Estimates for ideal, clean interfaces

PtCoO₂(11-20) (R-3m) with a TmAu(111) (Pm-3m) overlayer | surrogate r2SCAN+rVV10 | work of separation: 3.66 J/m²
Pm-3m ThRh3(100) on F-43m LuNiSb(100) | surrogate r2SCAN+rVV10 (remark: this method failed a lab check: work of separation) | work of separation: 3.59 J/m²
K₃Sb(10-11) (P6₃/mmc) with a Sn(100) (I4₁/amd) overlayer | surrogate r2SCAN+rVV10 (remark: this method failed a lab check: work of separation) | work of separation: 0.63 J/m²
TiH₂(101) (I4/mmm) with a LaZn₅(10-10) (P6/mmm) overlayer | surrogate r2SCAN+rVV10 | work of separation: 1.59 J/m²
Ga(010) deposited on rhombohedral trifluoride-structured AlF₃(11−20) | surrogate r2SCAN+rVV10 (remark: this method failed a lab check: a work of adhesion's change between two substrates) | work of separation: 0.26 J/m²
PbTi₃O₇(001) (P2₁/m) with a CoAl(110) (Pm-3m) overlayer | surrogate r2SCAN+rVV10 (remark: this method failed a lab check: work of separation) | work of separation: 1.42 J/m²
P4/mmm BaNb4O6(001) on P6/mmm AlB2(10-12) | surrogate r2SCAN+rVV10 | work of separation: 2.11 J/m²
SnF₄(001) (I4/mmm) with a PtGe₂(010) (Pnnm) overlayer | surrogate r2SCAN+rVV10 (remark: this method failed a lab check: work of separation) | work of separation: 0.34 J/m²